* Ba2Gd2Ti8O21 in R-3, no. 148: ML-HSE06 (remark: without LO-TO splitting) highest zone-center phonon frequency 809 cm-1
* Fe4C3Se9O36 in P212121: ML-r2SCAN+U (remark: without LO-TO splitting) highest zone-center phonon frequency 1329 cm-1
* Sr2Hf7O16 in R-3: ML-r²SCAN (remark: without LO-TO splitting) highest zone-center phonon frequency 778 cm-1
* C10H16Br2N2O2S in P-1, no. 2: ML-r2SCAN+rVV10 (remark: without LO-TO splitting) highest zone-center phonon frequency 3259 cm-1
* AgMn2InSe4 in I-42m: ML-r2SCAN+rVV10 (remark: without LO-TO splitting) highest zone-center phonon frequency 226 cm-1
* MgSn(BO3)2 in P-4m2, no. 115: ML-r2SCAN+U (remark: without LO-TO splitting) highest zone-center phonon frequency 1257 cm-1
* Sr3Ca8Mg4Te15 in C2/m, no. 12: ML-r2SCAN+rVV10 (remark: without LO-TO splitting) highest zone-center phonon frequency 251 cm-1
* MgNi3H8 in P-4m2, no. 115: ML-r2SCAN+rVV10 (remark: without LO-TO splitting) highest zone-center phonon frequency 1895 cm-1
* InSbSe in P21/c, no. 14: ML-r2SCAN+rVV10 (remark: without LO-TO splitting) highest zone-center phonon frequency 212 cm-1
* Sr4NiRe2O12 in R-3m, no. 166: ML-r2SCAN+U (remark: without LO-TO splitting) highest zone-center phonon frequency 872 cm-1
* La2TiCrSn6 in P21/c, no. 14: ML-r²SCAN (remark: without LO-TO splitting) highest zone-center phonon frequency 220 cm-1
* ScIn7P8 in P-4m2: ML-r2SCANh (remark: without LO-TO splitting) highest zone-center phonon frequency 362 cm-1
* Rb5LiO2Te in P-4, no. 81: ML-r2SCAN+rVV10 (remark: without LO-TO splitting) highest zone-center phonon frequency 567 cm-1
* ordered Mg0.5Cd0.5O in Pna21, no. 33: ML-r²SCAN (remark: without LO-TO splitting) highest zone-center phonon frequency 566 cm-1
* OsMgIrO6 in P-31c, no. 163: ML-r²SCAN (remark: without LO-TO splitting) highest zone-center phonon frequency 735 cm-1
* Rb2AgScF6 in P3m1, no. 156: ML-r²SCAN (remark: without LO-TO splitting) highest zone-center phonon frequency 541 cm-1
* Ir4Pt in I4/m, no. 87: ML-r²SCAN (remark: without LO-TO splitting) highest zone-center phonon frequency 189 cm-1
* AgAuSc2O4 in P-6m2, no. 187: ML-r²SCAN (remark: without LO-TO splitting) highest zone-center phonon frequency 690 cm-1
* ZnCoGe2O6 in C2/c: ML-r2SCAN+U (remark: without LO-TO splitting) highest zone-center phonon frequency 846 cm-1
* V4In3Sn4Te9S8 in F-43m: ML-r2SCAN+U (remark: without LO-TO splitting) highest zone-center phonon frequency 350 cm-1
* Bi2S5 in C2/m, no. 12: ML-r2SCAN+rVV10 (remark: without LO-TO splitting) highest zone-center phonon frequency 477 cm-1
* Sc21Zn5MoPb14 in Pca21, no. 29: ML-r²SCAN (remark: without LO-TO splitting) highest zone-center phonon frequency 245 cm-1
* Y2FeCrO6 in P21/c, no. 14: ML-r2SCAN+U (remark: without LO-TO splitting) highest zone-center phonon frequency 664 cm-1
* GeTaN3 in Cc: ML-r2SCANh (remark: without LO-TO splitting) highest zone-center phonon frequency 1054 cm-1
* Co3In5O12 in P-1: ML-r2SCANh (remark: without LO-TO splitting) highest zone-center phonon frequency 693 cm-1
* RbK2NaIn4O8 in R-3m, no. 166: ML-r2SCANh (remark: without LO-TO splitting) highest zone-center phonon frequency 564 cm-1
* FeSb2F12 in P-1, no. 2: ML-r2SCAN+U (remark: without LO-TO splitting) highest zone-center phonon frequency 686 cm-1
* Ca3Y10Te6Se6S6 in P21, no. 4: ML-r2SCAN+rVV10 (remark: without LO-TO splitting) highest zone-center phonon frequency 308 cm-1
* Sr2SiO4 (strontium orthosilicate) in Pnnm, no. 58: ML-r2SCAN0 (remark: without LO-TO splitting) highest zone-center phonon frequency 993 cm-1
* Fe3ReO8 in P1, no. 1: ML-r²SCAN (remark: without LO-TO splitting) highest zone-center phonon frequency 931 cm-1
* α-bismuth niobate: ML-r2SCANh (remark: without LO-TO splitting) highest zone-center phonon frequency 886 cm-1
* In2Ga13Sn3H30N15 in Cm, no. 8: ML-r²SCAN (remark: without LO-TO splitting) highest zone-center phonon frequency 3260 cm-1